Calculated results with some random noise added

approximate r²SCAN gives Cd migration by the vacancy mechanism in ZnO [P63mc] (wurtzite, on Zn's site, paired with a vacancy of Zn, charge -2) a migration barrier (in all three dimensions) of 0.92 eV.
approximate HSE06 gives Ga on As's site next to N on As's site in zinc-blende GaAs [F-43m] a binding energy (positive if they attract) (Ga_As(0) + N_As(0) → Ga_As–N_As(0)) of 0.38 eV.
approximate HSE06 predicts that a nearest-neighbor H_i–C_Al pair in alpha-Al2O3 [R-3c, rhombohedral] (remark: C_Al–H_i(-4) can rearrange into a lower defect; some electrons of C_Al–H_i(-4) may be the host's own; C_Al–H_i(-4) may not be converged; the host may rearrange around C_Al–H_i(-3)) has a transition level above valence band (-3/-4) of 7.24 eV.
approximate r²SCAN gives interstitial platinum diffusion in tetragonal O3SrTi (+2 charge state) a migration barrier (in all three dimensions) of 3.63 eV.
approximate HSE06 predicts that a nearest-neighbor N_i–C_Ga pair in wurtzite GaN [P63mc, hexagonal] has a binding energy (positive if they attract) (C_Ga(+1) + N_i(-1) → C_Ga–N_i(0)) of 3.91 eV.
approximate HSE06 gives a nearest-neighbor O_i–Zr_Hf pair in baddeleyite-type HfO2 a binding energy (positive if they attract) (Zr_Hf(0) + O_i(-2) → Zr_Hf–O_i(-2)) of -0.11 eV.
approximate HSE06 gives a nearest-neighbor O_C–N_C pair in C [Fd-3m, cubic] a binding energy (positive if they attract) (between neutral defects) of 4.72 eV.
approximate HSE06 predicts that a nearest-neighbor V_O–Y_La pair in A-type La2O3 has a transition level above valence band (+2/+1) of 4.08 eV.
approximate HSE06 predicts that a nearest-neighbor V_C–O_C pair in 4H-CSi has a binding energy (positive if they attract) (O_C(0) + v_C(0) → O_C–v_C(0)) of 2.68 eV.
approximate HSE06 predicts that a nearest-neighbor V_As–C_As pair in cubic AsB [F-43m, cubic] (remark: C_As–v_As(0) can rearrange into a lower defect; C_As–v_As(-1) can rearrange into a lower defect) has a transition level below conduction band (0/-1) of 0.7 eV.
approximate HSE06 gives a nearest-neighbor F_i–Zn_Si pair in diamond cubic Si a binding energy (positive if they attract) (Zn_Si(0) + F_i(+1) → Zn_Si–F_i(+1)) of 0.94 eV.
approximate HSE06 predicts that N on Te's site next to a vacancy of Zn in ZnTe [F-43m] (remark: N_Te–v_Zn can rearrange into a lower defect) has a binding energy (positive if they attract) (N_Te(-1) + v_Zn(-2) → N_Te–v_Zn(-3)) of -1.39 eV.
approximate HSE06 predicts that Mg on In's site next to a vacancy of O in bixbyite In2O3 [Ia-3] has a binding energy (positive if they attract) (Fermi level at the conduction band's bottom) of 0.76 eV.
approximate HSE06 gives a nearest-neighbor O_i–As_Ge pair in diamond-cubic Ge [Fd-3m, cubic] a binding energy (positive if they attract) (As_Ge(+1) + O_i(0) → As_Ge–O_i(+1)) of 0.19 eV.
approximate r²SCAN gives migration of the Ga_Co–V_Co pair in hcp Co a migration barrier (in all three dimensions) of 0.57 eV.
approximate r²SCAN predicts that interstitial lanthanum diffusion in zinc-blende BN (+3 charge state) (remark: In r2SCAN a form with the displaced host atom further from the guest, or the host further rearranged, lies up to 1.0 eV below the lowest compact form) has a migration barrier (in all three dimensions) of 3.8 eV.
approximate HSE06 gives Ni migration by the interstitial mechanism in Y2O3 [Ia-3] (bixbyite, charge +2, unpaired electrons: 2) a migration barrier (in all three dimensions) of 1.28 eV.
approximate HSE06 gives Sc on Hf's site next to Sc on Hf's site in HfZrO4 [Pc] (an ordered alloy) a binding energy (positive if they attract) (between neutral defects) of 1.18 eV.
approximate HSE06 predicts that a nearest-neighbor V_Ga–N_O pair in monoclinic Ga2O3 (remark: N_O–v_Ga can rearrange into a lower defect; the host may rearrange around v_Ga(-2); v_Ga can rearrange into a lower defect) has a binding energy (positive if they attract) (Fermi level at mid-gap) of 3.48 eV.
approximate HSE06 predicts that a nearest-neighbor V_Se–N_Se pair in 2H-Se2W has a binding energy (positive if they attract) (Fermi level at mid-gap) of 0.5 eV.
approximate HSE06 gives Zr on Sc's site next to a vacancy of O in cubic Sc2O3 [Ia-3] a transition level above valence band (-1/-2) of 5.54 eV.
approximate HSE06 predicts that Mg on Si's site next to interstitial Li in α-quartz SiO2 [P3221] has a binding energy (positive if they attract) (Mg_Si(-2) + Li_i(+1) → Mg_Si–Li_i(-1)) of 2.67 eV.
approximate r²SCAN predicts that migration of the Cl_O–V_O pair in zircon-type O4SiZr (+3 charge state) has a migration barrier (in all three dimensions) of 3.24 eV.
approximate HSE06 predicts that a nearest-neighbor Si_Hf–B_Si pair in zircon-type HfO4Si (remark: the host may rearrange around B_Si–Si_Hf(+2)) has a transition level below conduction band (+2/0) of 6.62 eV.
approximate HSE06 gives Ta on Sn's site next to a vacancy of Sn in rutile SnO2 [P42/mnm] (remark: the host may rearrange around Ta_Sn–v_Sn(0); Ta_Sn–v_Sn can rearrange into a lower defect; the host may rearrange around v_Sn(-1); v_Sn can rearrange into a lower defect) a binding energy (positive if they attract) (Ta_Sn(+1) + v_Sn(-1) → Ta_Sn–v_Sn(0)) of 2.58 eV.
approximate HSE06 gives a nearest-neighbor V_W–Nb_W pair in tungstenite (S2W) [P63/mmc, hexagonal] a binding energy (positive if they attract) (between neutral defects) of 0.2 eV.
approximate HSE06 gives a nearest-neighbor V_Si–Sn_Ge pair in zinc-blende GeSi (long-range-ordered alloy) a transition level below conduction band (+1/0) of 0.92 eV.
approximate r²SCAN gives interstitial cobalt diffusion in rhombohedral LiO3Ta (+3 charge state) (remark: At the highest saddle the closed shell isn't the lowest electronic state; If the spin changes on the way, to 2 unpaired electrons, the barrier in r2SCAN could be as low as 1.93 eV; If the spin changes on the way, to 2 unpaired electrons, the barrier in HSE06 could be as low as 1.76 eV; If the spin changes on the way, to 4 unpaired electrons, the barrier in r2SCAN in the smaller cell could be as low as 2.35 eV) a migration barrier (in all three dimensions) of 2.8 eV.
approximate HSE06 predicts that W migration by the interstitial mechanism in Si2N2O [Cmc21] (orthorhombic, charge +2, unpaired electrons: 2) (remark: If the spin changes on the way, to 4 unpaired electrons, the barrier in r2SCAN could be as low as 0.76 eV; If the spin changes on the way, to 4 unpaired electrons, the barrier in HSE06 could be as low as 0.77 eV) has a migration barrier (along [0 0 1]) of 0.87 eV.
approximate r²SCAN gives interstitial beryllium diffusion in bulk 2H-MoS2 (+2 charge state) a migration barrier (within the (0 0 1) plane) of 0.29 eV.
approximate HSE06 gives a nearest-neighbor H_i–V_O pair in hexagonal GeO2 a transition level below conduction band (+1/-1) of 0.54 eV.
approximate HSE06 gives a nearest-neighbor Y_Al–Sc_Al pair in wurtzite AlN a binding energy (positive if they attract) (Fermi level at mid-gap) of 0.05 eV.